Machine-learning estimates, not calculations

At the ML-r2SCAN+rVV10 level, the L12 VRh3 (100)/hexagonal Re (10-10) interface shows a work of separation of 5.82 J/m².

According to ML-r2SCAN+rVV10, Cmce KO(110) on Fm-3m KH(110) has a work of separation of 0.43 J/m².

At the ML-r2SCAN+rVV10 level, the hexagonal Ti (10-10)/B27-TiB (210) interface shows a work of separation of 4.42 J/m².

At the ML-r2SCAN+rVV10 level, the monoclinic Ni5Ge3 (100)/hexagonal La (0001) interface shows a work of separation of 3.16 J/m².

According to ML-r2SCAN+rVV10, Pm-3m CoGa(110) on Fm-3m RbBr(100) (remark: this method failed a lab check: work of separation) has a work of separation of 0.31 J/m².

At the ML-r2SCAN+rVV10 level, the CsCl-type TmTl (110)/tetragonal CoSn2 (110) interface shows a work of separation of 1.93 J/m².

At the ML-r2SCAN+rVV10 level, the cubic ZnSe (100)/tetragonal Ga2AsP (112) [zincblende (110)] interface shows a work of separation of 0.55 J/m².

At the ML-r2SCAN+rVV10 level, Cmcm HfSi2(001) on I41md NbP(001) shows a work of separation of 3.74 J/m².

According to ML-r2SCAN+rVV10, the orthorhombic Y3Ge5 (001)/tetragonal GeO2 (100) interface (remark: this method failed a lab check: work of separation) has a work of separation of 0.92 J/m².

According to ML-r2SCAN+rVV10, the cubic HoTe (100)/cubic Ta3Al2C (100) interface has a work of separation of 2.03 J/m².

According to ML-r2SCAN+rVV10, the TaN (11-20) [P-62m]/rock-salt NdTe (100) interface has a work of separation of 1.71 J/m².

At the ML-r2SCAN+rVV10 level, the L12 VIr3 (110)/cubic Co2MnSi (111) interface shows a work of separation of 4.94 J/m².

According to ML-r2SCAN+rVV10, the rhombohedral GaF3 (01-12)/rhombohedral CaMgC2O6 (10-14) interface has a work of separation of 0.69 J/m².

At the ML-r2SCAN+rVV10 level, P21/c MoO2(10-1) on I4/mcm Ta5Si3(101) shows a work of separation of 3.28 J/m².

According to ML-r2SCAN+rVV10, the bcc V (100)/cubic C (111) interface (remark: this method failed a lab check: work of separation) has a work of separation of 5.92 J/m².

At the ML-r2SCAN+rVV10 level, Im-3m Na(100) on Immm K2PtS2(011) (remark: this method failed a lab check: work of separation) shows a work of separation of 0.35 J/m².

At the ML-r2SCAN+rVV10 level, the rutile IrO2 (101)/MAX-phase Ti2AlN (0001) interface shows a work of separation of 6.33 J/m².

According to ML-r2SCAN+rVV10, the InSe (0001) [P6_3/mmc]/tetragonal PtS (100) interface has a work of separation of 0.67 J/m².

According to ML-r2SCAN+rVV10, the Cu (001)–N-terminated Ti3AlN (111) (antiperovskite type) interface (remark: this method has passed no lab check, and failed one on pairs that react) has a work of separation of 2.84 J/m².

According to ML-r2SCAN+rVV10, the hexagonal Cd (0001)/rhombohedral Th3N4 (0001) interface (remark: this method failed a lab check: work of separation) has a work of separation of 0.74 J/m².

At the ML-r2SCAN+rVV10 level, the CsCl-type TbZn (111)/hexagonal Zr5Al3C (0001) interface shows a work of separation of 3.2 J/m².

According to ML-r2SCAN+rVV10, the C15 YNi2 (111)/cubic ThN (100) interface has a work of separation of 2.26 J/m².

According to ML-r2SCAN+rVV10, the tetragonal FePt (100)/CsCl-type NdZn (110) interface has a work of separation of 3.59 J/m².

At the ML-r2SCAN+rVV10 level, Pnnm CuSe2(101) on Pbcn Rh2S3(100) (remark: this method failed a lab check: work of separation) shows a work of separation of 1.31 J/m².

According to ML-r2SCAN+rVV10, Cmcm YGe3(001) on Fm-3m YN(100) (remark: this method failed a lab check: work of separation) has a work of separation of 1.18 J/m².

At the ML-r2SCAN+rVV10 level, the tetragonal TaTe4 (100)/monoclinic LuTaO4 (11-1) interface (remark: this method failed a lab check: work of separation) shows a work of separation of 0.35 J/m².

At the ML-r2SCAN+rVV10 level, Pd(111) on CaTiO3(100) (orthorhombic perovskite structure) (remark: this method failed a lab check: a work of adhesion's change between two substrates) shows a work of separation of 1.08 J/m².

According to ML-r2SCAN+rVV10, P6/mmm VB2(10-12) on P4/mmm Sr2Nb5O9(001) has a work of separation of 2.88 J/m².

According to ML-r2SCAN+rVV10, the hexagonal Ti2InN (0001)/rhombohedral NaLuS2 (10-14) interface (remark: this method failed a lab check: work of separation) has a work of separation of 1.65 J/m².

At the ML-r2SCAN+rVV10 level, the fcc Pt (100)/orthorhombic SrNbO3 (010) interface shows a work of separation of 3.23 J/m².

At the ML-r2SCAN+rVV10 level, the cubic Si (100)/rock-salt LiI (100) interface shows a work of separation of 0.5 J/m².

At the ML-r2SCAN+rVV10 level, the C15 NdPt2 (110)/413 MAX phase AlTi4N3 (0001) interface shows a work of separation of 4.27 J/m².